SmBi2O4I (space group P4/mmm), O and Bi on each other's sites, charge: 0; ML-r2SCAN meta-GGA; formation energy of a close antisite pair 7.1 eV
HgGa2Te4 (space group I-4, no. 82); ML-r²SCANh; total (electronic + ionic) dielectric constant 13
amorphous Si78Pb22 oxide; ML-r2SCAN meta-GGA (remark: a learned potential made the glass); static dielectric constant 6.5
BaGdB3C3(001) (space group Cmce, no. 64); an ML model of the study of adsorption in HSE06 (starting from r²SCAN's structures); H adsorption energy (HSE06) -0.7 eV